1. monoclinic lead titanium oxide (PbTi₃O₇) in P2₁/m: ML-r²SCAN lattice contribution to the thermal conductivity at 300 K (directional average, single isotope per element, r2SCAN + BTE) 2.81 W m⁻¹ K⁻¹
2. trigonal sodium magnesium oxide (Na₁₄Mg₂O₉) in P3̄: ML-r²SCAN lattice contribution to the thermal conductivity at 300 K (directional average, single isotope per element, r2SCAN + BTE) 3.4 W m⁻¹ K⁻¹
3. Gd2Mg2GeO7 in P-421m, at 300 K: ML-r²SCAN κ_lat without phonon-isotope scattering 2.93 W m⁻¹ K⁻¹
4. orthorhombic CaBr₂·2H₂O in Pbcn, for T = 300 K: ML-r²SCAN κ_lat without phonon-isotope scattering 1.02 W m⁻¹ K⁻¹
5. GaAlSeS in R3m, at 300 K: ML-r2SCAN+rVV10 κ_lat without phonon-isotope scattering 23.2 W m⁻¹ K⁻¹
6. Y2SnTe4 in Fd-3m: ML-r²SCAN lattice contribution to the thermal conductivity at 300 K (directional average, single isotope per element, r2SCAN + BTE) 1.35 W m⁻¹ K⁻¹
7. cubic copper niobium sulfide in P4̄3m, temperature: 300: ML-r2SCAN+rVV10 lattice contribution to the thermal conductivity at 300 K (directional average, single isotope per element, r2SCAN + BTE) 5.2 W m⁻¹ K⁻¹
8. rhombohedral CdGaSbTe in R3m, for T = 300 K: ML-r2SCAN+rVV10 κ_lat without phonon-isotope scattering 7.0 W m⁻¹ K⁻¹